Task: estimate the ML-r2SCAN+rVV10 with HSE06 band edges result for the Ag_Cd defect in Cd4MgTe5 in R3m (Δμ at the growth limit of lowest defect ΔH_f) (remark: further charges may be stable).
Answer: formation energy for E_F in the middle of the band gap 0.25 eV

Q: What does ML-r2SCAN give for Zn4Ta2O9 in Pbcn?
A: The formation energy per atom is -2.32 eV atom⁻¹.

Task: estimate the ML-r2SCAN result for Ag2RhGa in P4/mmm.
Answer: bulk modulus B 141 GPa

Task: estimate the ML-r2SCAN and r2SCAN+rVV10 result for MgSn(H2PO2)6 in R-3.
Answer: high-frequency dielectric constant 2.52

Q: What does ML-HSE06 give for GeSi2Se6 in C2/c?
A: The high-frequency dielectric constant is 6.40.

Task: estimate the ML-r2SCAN+U and HSE06 result for CoSbO4 in I41md.
Answer: low-frequency dielectric constant 15.8

Task: estimate the ML-r2SCAN with hybrid band edges result for amorphous La2Hf2O7 on 3C-SiC (remark: a learned potential made the glass; this method failed a lab check).
Answer: conduction band offset E_c(La2Hf2O7) − E_c(3C-SiC) 2.87 eV

Q: What does ML-r2SCAN+rVV10 give for Ba(NH3)2Se2 in P-1?
A: The effective mass of electrons is 0.49 m_e.

Q: What does ML-r2SCAN give for the (10-10) surface of Sc3B5Ta in P-62m?
A: The surface energy γ is 2.69 J/m².

Q: What does ML-HSE06 + SOC give for InAs/Cd0.5625Mg0.4375Se on InAs(110) (remark: this method failed a lab check)?
A: The conduction band offset E_c(Cd0.5625Mg0.4375Se) − E_c(InAs) is 0.69 eV.

Q: What does ML-r2SCAN give for the (100) facet of Ti3Ge in I-4?
A: The work function is 3.80 eV.

Task: estimate the ML model of the study of adsorption in HSE06 (starting from r2SCAN's structures) result for the (010) facet of Mo3GaGe5 in Fmm2.
Answer: E_ads of CO (HSE06) -1.78 eV

Task: estimate the ML-r2SCAN with HSE06 band edges result for the F_Se defect in Zn5SeS4 in I-4m2 (Δμ at the growth limit of lowest defect ΔH_f) (remark: further charges may be stable).
Answer: formation energy for E_F in the middle of the band gap 0.94 eV

Task: estimate the ML-HSE06 + SOC result for the interface of AlGaN (Al fraction 0.5625) with InGaN (In fraction 0.5) (substrate: GaN(0001)) (remark: this method failed a lab check).
Answer: conduction band offset E_c(In0.5Ga0.5N) − E_c(Al0.5625Ga0.4375N) -1.58 eV

Q: What does ML-HSE06 give for amorphous Sb23Si4Se73 (remark: a learned potential made the glass)?
A: The estimated gap without tail states is 1.57 eV.

Task: estimate the ML-HSE06 result for Ga on Ge's site in Ag2GeO3 in P212121 (remark: further charges may be stable).
Answer: (0/-) charge transition level above the VBM 0.37 eV

Task: estimate the ML-r2SCAN result for a neutral Ru vacancy in MnRuSn4 in I422 (Ru-rich).
Answer: E_form 1.63 eV

Task: estimate the ML-r2SCAN+rVV10 with HSE06 band edges result for P-4m2 HgCdTe2(001) [zincblende (100)] on Fd-3m Si(100), fit 2.
Answer: valence band offset E_v(HgCdTe2) − E_v(Si) -0.09 eV

Task: estimate the ML-r2SCAN result for a neutral Ce vacancy in Na8CeO6 in R-3 (Ce-rich).
Answer: E_form 14.49 eV

Task: estimate the ML-r2SCAN with HSE06 band edges result for Mg on Li's site in LiNdS2 in P21/c (in the growth that favours it most) (remark: further charges may be stable).
Answer: formation energy for E_F in the middle of the band gap -0.59 eV

Task: estimate the ML-r2SCAN with HSE06 band edges result for the ZrNi3/In2AsP(001) contact (remark: this method failed a lab check).
Answer: n-SBH -0.08 eV

Task: estimate the ML-r2SCAN+rVV10 result for amorphous hafnium zirconium titanium oxynitride (Hf0.53Zr0.43Ti0.04O1.106N0.596) (remark: a learned potential made the glass).
Answer: energy of formation from the elements -2.95 eV atom⁻¹

Q: What does ML-r2SCAN give for Sb25VO40 in C2?
A: The estimated band-gap energy is 2.60 eV.

Q: What does ML-r2SCAN give for Mg18Al2GaNi2Sn in Amm2?
A: The formation energy per atom is -0.05 eV atom⁻¹.

Q: What does ML-r2SCAN give for Al with Tl in solid solution (700 K)?
A: The grain boundary segregation free energy is -0.75 eV.

Task: estimate the ML-r2SCAN+rVV10 result for cubic ZnS(110) grown on cubic BaSnO3(110) (remark: this method failed a lab check).
Answer: work of separation 1.10 J/m²

Task: estimate the ML-r2SCAN+rVV10 result for C4H8N2O2S in P-1.
Answer: elastic shear modulus 6.4 GPa

Q: What does ML-r2SCAN+rVV10 give for the Pt(111)/ML SnSe contact?
A: The unrelaxed work of separation W_sep is 1.91 J/m².

Q: What does ML-r2SCAN+rVV10 give for the (100) facet of GaS in P4_2/ncm?
A: The ionization potential is 6.09 eV.

Task: estimate the ML-r2SCAN+rVV10 result for the (10-10) surface of PdW4S8 in P63mc.
Answer: surface energy γ 1.25 J/m²

Q: What does ML-r2SCAN give for TiTcAl in P-3m1?
A: The elastic shear modulus is 86 GPa.

Q: What does ML-r2SCAN give for the (0001) facet of NbV3Ga2C2 in P3m1?
A: The work function is 4.56 eV.